Estimates for ideal, clean interfaces

ML-predicted r²SCAN+rVV10 run on Pm-3m Ni3Ge(110)/Pnma dinickel silicide (100) interface finished: ideal work of separation = 4.9 J/m^2